crystal & symmetry & system & theory & remark & result \\
\hline
Si₀.₉Sn₀.₁O₂ deposited on ML WSe₂ & - & - & ML-r2SCAN with hybrid band edges & a learned potential made the glass; this method failed a lab check & electron barrier height 1.24 eV \\
(0 0 1)-oriented tetragonal Sr₃Sn₂O₇ surface & I4/mmm, #139 & - & an ML model of the study of adsorption in HSE06 (starting from r2SCAN's structures) & - & HSE06 adsorption energy of H 0.68 eV \\
(2 0 5̄)-oriented monoclinic Na₅LiCl₆ surface & C2/m, #12 & from the bulk band edges & ML-r2SCAN meta-GGA & - & E_vac − E_VBM 7.08 eV \\
cubic K₂SnCl₆ (110)/tetragonal Ga₂AsP (100) [zincblende (110)] & - & - & ML-r2SCAN+rVV10 with HSE06 band edges & - & VBM of K₂SnCl₆ relative to Ga₂AsP -3.24 eV \\
orthorhombic BaCuAmS₃ & Cmcm, #63 & - & ML-HSE06 hybrid DFT & - & predicted energy gap 0.58 eV \\
Li5AlO4 & Pbca & Cl on O's site & ML-r2SCAN with HSE06 band edges & further charges may be stable & (0/1−) level relative to the valence band maximum 6.01 eV \\
a-Al₂₆.₅Nb₅.₅Hf₄.₈O₆₃.₂ & - & - & ML-r2SCAN+rVV10 & a learned potential made the glass & ρ 4.56 g/cm³ \\
orthorhombic CaLu₂Se₄ & Imma, #74 & - & ML-r2SCAN and r2SCAN+rVV10 & - & low-frequency dielectric constant 13.8 \\
KZr2(PO4)3 & R-3c & interstitial H & ML-HSE06 hybrid DFT & further charges may be stable & (1+/0) level relative to the valence band maximum 4.56 eV \\
Zn4SeS3 & P-43m & (110) surface, from the bulk band edges & ML-r2SCAN meta-GGA & - & E_vac − E_VBM 6.23 eV \\
triclinic TiGe₄Se₃S₅ & P1̄, #2 & - & ML-r2SCAN+rVV10 & - & hole effective mass 1.18 m_0 \\
orthorhombic Th₉Mn₃SiAs₂ & Cmmm, #65 & - & ML-r2SCAN meta-GGA & - & B0 73 GPa \\
monoclinic SrAg₂MnPb₂O₈ & C2/c, #15 & - & ML-r2SCAN+U & - & B0 113 GPa \\
a-Zn₂₂Te₁₁Zr₇.₇O₅₉.₃ & - & - & ML-r2SCAN+rVV10 & a learned potential made the glass & ρ 5.53 g/cm³ \\
hexagonal FeNi₆Cu & P6̄m2, #187 & - & ML-r2SCAN meta-GGA & - & plasma frequency 5.80 eV \\
tetragonal BaMgZrTe₄ & I4̄, #82 & - & ML-r2SCAN meta-GGA & - & ion-clamped dielectric constant 6.67 \\